Output of a DFT surrogate for materials that may not exist

- Zr2Si on AlN(0001): ML-r²SCAN energy per unit interface area 1.99 J m⁻²
- RhSi/InGaAs2(110) contact: ML-r²SCAN energy per unit interface area 1.15 J m⁻²
- HfB2/ZnO(0001) contact: ML-r²SCAN energy per unit interface area -2.91 J m⁻²
- LaC2/Si(100) contact: ML-r²SCAN energy per unit interface area 0.17 J m⁻²
- RhPb2/GaP(100) contact: ML-r²SCAN energy per unit interface area 0.70 J m⁻²
- ZrZn2/β-Ga2O3(100) contact: ML-r²SCAN energy per unit interface area -1.79 J m⁻²
- Mg2Y on SiGe(110): ML-r²SCAN energy per unit interface area -0.65 J m⁻²
- Ti3Pt/GaAs(100) contact: ML-r²SCAN energy per unit interface area 0.15 J m⁻²
- ZrSi2/InAlP2(001) contact: ML-r²SCAN energy per unit interface area -0.21 J m⁻²
- In on F-terminated diamond(110): ML-r²SCAN energy per unit interface area -4.42 J m⁻²
- RhPb2/AlSb(001) contact: ML-r²SCAN energy per unit interface area 0.33 J m⁻²
- HfGe2 on O-terminated diamond(001): ML-r²SCAN energy per unit interface area -4.47 J m⁻²
- Hf2Pd/AlAs(001) contact: ML-r²SCAN energy per unit interface area 0.54 J m⁻²
- Nb2AlC/GaN(0001) contact: ML-r²SCAN energy per unit interface area -0.75 J m⁻²
- V3Pt/AlGaN2(000-1) contact: ML-r²SCAN energy per unit interface area 0.91 J m⁻²
- YGa/H-terminated diamond(100) contact: ML-r²SCAN energy per unit interface area 1.27 J m⁻²
- Dy on Ga2AsP(001): ML-r²SCAN energy per unit interface area -3.62 J m⁻²
- RhPb2 on InP(110): ML-r²SCAN energy per unit interface area 0.52 J m⁻²
- ZrZn/Ge(100) contact: ML-r²SCAN energy per unit interface area -0.10 J m⁻²
- Zr2Si/InP(100) contact: ML-r²SCAN energy per unit interface area -0.24 J m⁻²
- LaTe on F-terminated diamond(001): ML-r²SCAN energy per unit interface area -3.27 J m⁻²
- HfW2/Ga2AsP(110) contact: ML-r²SCAN energy per unit interface area 0.50 J m⁻²
- VGe2/ZnS(110) contact: ML-r²SCAN energy per unit interface area 1.08 J m⁻²
- Fe3Si/O-terminated diamond(111) contact: ML-r²SCAN energy per unit interface area -2.69 J m⁻²
- Ta3Sb/β-Ga2O3(010) contact: ML-r²SCAN energy per unit interface area 0.33 J m⁻²
- TiNi/Si(100) contact, with F segregation: ML-r²SCAN energy per unit interface area -0.78 J m⁻²
- FeB4/In2AsP(110) contact: ML-r²SCAN energy per unit interface area 1.72 J m⁻²
- NbZn3 on diamond(110): ML-r²SCAN energy per unit interface area 4.01 J m⁻²
- NbSi2/N-terminated diamond(100) contact: ML-r²SCAN energy per unit interface area 3.41 J m⁻²
- Hf3Rh5 on Si(111), with segregated Ti: ML-r²SCAN energy per unit interface area -0.10 J m⁻²
- Rh2P on InP(001): ML-r²SCAN energy per unit interface area 0.84 J m⁻²
- HfIr3/diamond(111) contact: ML-r²SCAN energy per unit interface area 3.61 J m⁻²